Calculated results with some random noise added

CaF2 (Fm-3m), vacancy of Ca next to a vacancy of F by approximate DFT-HSE06 (remark: the host may rearrange around v_Ca(0)) => association energy (neutral pair from neutral constituents, energy cost of separating the pair) 7.26 eV
nickel monosilicide (#62), diffusion of silicon-site arsenic via silicon vacancies, orthorhombic by approximate DFT-r2SCAN => barrier to migration in the [0 1 0] direction 0.96 eV
HfO2 (P21/c), Ni migration by the interstitial mechanism, monoclinic, charge +2 by approximate DFT-r2SCAN (remark: At the highest saddle the closed shell isn't the lowest electronic state; If the spin changes on the way, to 2 unpaired electrons, the barrier in r2SCAN could be as low as 3.27 eV; If the spin changes on the way, to 2 unpaired electrons, the barrier in HSE06 could be as low as 3.10 eV) => E_m in the (1 0 0) plane 3.59 eV
α-quartz silicon dioxide, complex formed by a gallium dopant on a silicon site and an arsenic dopant on a silicon site by approximate DFT-HSE06 => association energy (As_{Si}⁺¹ + Ga_{Si}⁻¹ -> (As_{Si}-Ga_{Si})⁰, energy cost of separating the pair) 1.38 eV
C (Fd-3m), O migration by the interstitial mechanism, diamond-cubic, charge 0 by approximate DFT-HSE06 => energy barrier for three-dimensional migration 2.96 eV
sinoite (disilicon dinitride oxide), complex formed by a nitrogen vacancy and a boron dopant on a silicon site by approximate DFT-HSE06 (remark: B_Si–v_N can rearrange into a lower defect; v_N can rearrange into a lower defect) => association energy (E_F at the CBM, energy cost of separating the pair) -1.26 eV
alpha-gallium(III) nitride, complex formed by a beryllium dopant on a gallium site and a beryllium dopant on a gallium site by approximate DFT-HSE06 => association energy (Be_{Ga}⁻¹ + Be_{Ga}⁻¹ -> (Be_{Ga}-Be_{Ga})⁻², energy cost of separating the pair) -0.95 eV
zinc(II) selenide (#216), interstitial iron diffusion, zinc-blende, 1+ charge state, unpaired electrons: 3 by approximate DFT-r2SCAN (remark: The search reached its limit of time before it had tried every likely hop, so a lower path is likelier than usual) => energy barrier for three-dimensional migration 0.34 eV
diamond-cubic germanium (#227), monovacancy by approximate DFT-HSE06 (remark: at or just beyond a band edge in HSE06) => (+1/0) donor level above the valence band -0.21 eV
m-zirconium dioxide, complex formed by a fluorine interstitial and a nitrogen dopant on an oxygen site by approximate DFT-HSE06 (remark: N_O–F_i(0) can rearrange into a lower defect; N_O–F_i can rearrange into a lower defect; the host may rearrange around F_i(0); F_i can rearrange into a lower defect) => association energy (neutral pair from neutral constituents, energy cost of separating the pair) 2.24 eV
4H-SiC (P63mc), C on Si's site next to C on Si's site by approximate DFT-HSE06 => association energy (C_{Si}⁰ + C_{Si}⁰ -> (C_{Si}-C_{Si})⁰, energy cost of separating the pair) -0.4 eV
diamond cubic silicon, complex formed by substitutional zinc and substitutional zinc by approximate DFT-HSE06 => association energy (E_F at the CBM, energy cost of separating the pair) 0.44 eV
h-boron nitride, complex formed by a boron vacancy and a carbon dopant on a boron site by approximate DFT-HSE06 (remark: v_B can rearrange into a lower defect) => association energy (neutral pair from neutral constituents, energy cost of separating the pair) 3.35 eV
zinc-blende aluminum arsenide (#216), complex formed by a carbon dopant on an arsenic site and a beryllium dopant on an aluminum site by approximate DFT-HSE06 => (−1/−2) double acceptor level above the valence band 0.48 eV
β-gallium(III) oxide, complex formed by a fluorine dopant on an oxygen site and a carbon dopant on an oxygen site by approximate DFT-HSE06 (remark: the host may rearrange around C_O–F_O(+3)) => (+3/+1) transition level below the conduction band 1.76 eV
2H-tungsten diselenide, complex formed by a hydrogen interstitial and a molybdenum dopant on a tungsten site by approximate DFT-HSE06 => association energy (E_F at the VBM, energy cost of separating the pair) 0.07 eV
zirconium orthosilicate (#141), interstitial beryllium diffusion, zircon-type, 2+ charge state by approximate DFT-HSE06 => barrier to migration in the [0 0 1] direction 0.19 eV
theta-aluminum oxide (#12), oxygen divacancy by approximate DFT-HSE06 => association energy (neutral pair from neutral constituents, energy cost of separating the pair) 0.06 eV
A-type lanthana, complex formed by an oxygen interstitial and a zirconium dopant on a lanthanum site by approximate DFT-HSE06 => association energy (Zr_{La}⁺¹ + Oᵢ⁺¹ -> (Zr_{La}-Oᵢ)⁺², energy cost of separating the pair) 0.42 eV
InGaZnO4 (P2/m), Ca migration by the interstitial mechanism, ordered crystalline, charge +2 by approximate DFT-HSE06 => barrier to migration in the [0 1 0] direction 1.8 eV
α-stannous oxide (#129), complex formed by a hydrogen interstitial and a tin vacancy by approximate DFT-HSE06 => association energy (E_F at the CBM, energy cost of separating the pair) 1.83 eV
rhombohedral LAO, complex formed by a hydrogen interstitial and a calcium dopant on a lanthanum site by approximate DFT-HSE06 => association energy (Ca_{La}⁻¹ + Hᵢ⁻¹ -> (Ca_{La}-Hᵢ)⁻², energy cost of separating the pair) -0.17 eV
ordered Hf₀.₅Zr₀.₅O₂ (#7), complex formed by an oxygen vacancy and a tungsten dopant on a hafnium site, compositionally ordered alloy by approximate DFT-HSE06 => association energy (W_{Hf}⁰ + V_{O}⁺² -> (W_{Hf}-V_{O})⁺², energy cost of separating the pair) 0.66 eV
YF3 (Pnma), Ta migration by the interstitial mechanism, orthorhombic, charge +2, unpaired electrons: 1 by approximate DFT-r2SCAN => barrier to migration in the [0 1 0] direction 1.51 eV
β-silicon nitride, complex formed by a carbon dopant on a silicon site and an aluminum dopant on a silicon site by approximate DFT-HSE06 => (0/−1) acceptor level below the conduction band 4.39 eV
wurtzite ZnO (P63mc), In on Zn's site next to Mg on Zn's site by approximate DFT-HSE06 => association energy (E_F at the CBM, energy cost of separating the pair) -0.08 eV
titania (#136), interstitial lanthanum diffusion, rutile, 3+ charge state by approximate DFT-HSE06 (remark: The r2SCAN search in the smaller supercell gave a path whose top lies 0.3 eV above this path's highest saddle in that same cell; r2SCAN's barrier changed by -0.38 eV from the smaller supercell to the larger, so it may not be converged in the cell's size; In r2SCAN a form with the displaced host atom further from the guest, or the host further rearranged, lies up to 0.7 eV below the lowest compact form) => energy barrier for three-dimensional migration 1.71 eV
zinc-blende gallium(III) arsenide (#216), complex formed by a zinc dopant on a gallium site and a nitrogen dopant on an arsenic site by approximate DFT-HSE06 => association energy (E_F at midgap, energy cost of separating the pair) 0.7 eV
wurtzite AlN (P63mc), Sc on Al's site next to a vacancy of N by approximate DFT-HSE06 => association energy (Sc_{Al}⁰ + V_{N}⁰ -> (Sc_{Al}-V_{N})⁰, energy cost of separating the pair) 0.83 eV
2H-MoS2 (P63/mmc), Se on S's site next to a vacancy of Mo by approximate DFT-HSE06 (remark: Se_S–v_Mo(-3) may not be converged) => (−2/−3) triple acceptor level above the valence band 1.59 eV
bixbyite indium(III) oxide (#206), magnesium dopant on an indium site by approximate DFT-HSE06 => (0/−1) acceptor level above the valence band 0.64 eV
copper(I) oxide (#224), complex formed by a hydrogen interstitial and an oxygen vacancy by approximate DFT-HSE06 => association energy (neutral pair from neutral constituents, energy cost of separating the pair) 0.39 eV